compound, space group, case, functional, remark, result
TiN(110)/1L MoSe2 junction, -, -, ML-r²SCAN+rVV10, -, unrelaxed work of separation 1.19 J/m²
InNbO4, C2/c, "O migration by the vacancy mechanism, charge: -2, path: the easiest", ML-r²SCAN on a learned potential's paths, -, migration barrier 0.76 eV
Y-Pd-Ga compound YPd3Ga4, P4/mmm, -, ML-DFT-r2SCAN, -, shear modulus 21.8 GPa
largely disordered CaHf/a-SiO2 stack, -, -, ML-DFT-r2SCAN, a learned potential made the glass, unrelaxed work of separation 3.72 J/m²
CrVF7, P-1, "(30-2) surface, from the bulk band edges", ML-r²SCAN+U, -, ionization energy 8.34 eV
Co2CO3Cl2, P21/m, -, ML-r²SCAN+U and HSE06, -, electronic permittivity 3.15
"NaCl(100) (Fm-3m)/K3OI(100) (Pm-3m) heterojunction, fit 2", -, -, ML-r²SCAN+rVV10 with HSE06 band edges, -, valence offset (film less substrate) -3.30 eV
Cd3BeO4, P-43m, "interstitial Na, in the growth that favours it most", ML-r²SCAN with HSE06 band edges, further charges may be stable, formation energy with Fermi level in mid gap 0.03 eV
"amorphous SiO2/HfO2 with a mixed-oxide dipole layer (75% C, 25% Ge)", -, -, ML-DFT-r2SCAN, a learned potential made the glass; this method failed a lab check; the HfO2 is largely crystalline, threshold shift -0.465 V
GaAs(110) (F-43m) contacted by Ir2Si(010) (Pnma), -, -, ML-r²SCAN+rVV10 with HSE06 band edges, this method failed a lab check, electron barrier 0.52 eV
In14Zn33LaCa21Sr4 (01-11), P-3m1, -, ML-DFT-r2SCAN, -, work function 3.06 eV
strontium tin selenide Sr2SnSe3, C2/c, (001) surface plane, ML-r²SCAN+rVV10, -, ionization energy 4.68 eV
C12H18Sn4NiO3, P-1, -, ML-r²SCAN+rVV10, -, electron effective mass 3.5 electron masses
In(101)/1L MoTe2 junction, -, -, ML-r²SCAN+rVV10 with HSE06 band edges, this method failed a lab check, electron barrier 0.36 eV
barium iron boride BaFe12B6, R-3m, -, ML-DFT (LDA), -, shear modulus 107 GPa
amorphous N50Si50 oxide, -, -, ML-r²SCAN with HSE06's shift, a learned potential made the glass; this method failed a lab check, predicted Tauc gap 4.78 eV
gallium palladium arsenide GaPd2As, Fm-3m, (100) surface plane, ML-DFT-PBEsol, -, work function 4.72 eV
In5Mn5Na5Br12F8, P21/m, -, ML-r²SCAN+U+rVV10, -, electron effective mass 1.53 electron masses
manganese chromium tungsten nitride MnCrWN6, R3, (10-17) surface plane, ML-RPBE, -, adsorption energy of C by RPBE 2.78 eV
GeTe2F12, I-4, -, ML-DFT-r2SCAN, -, electron effective mass 2.10 electron masses
cesium lithium cadmium oxide CsLiCd3O4, Cm, -, ML-DFT-HSE06, -, predicted band gap 2.05 eV
La3ScCu16, I4/mmm, -, ML-DFT-r2SCAN, -, predicted band gap 0.00 eV
K4Li4Br2O3, C2/m, -, ML-DFT-HSE06, -, predicted band gap 4.01 eV
Pd-Pt-Ag compound Pd3Pt6Ag, P-3m1, (0001) surface plane, ML-RPBE, -, adsorption energy of HCOO by RPBE -0.20 eV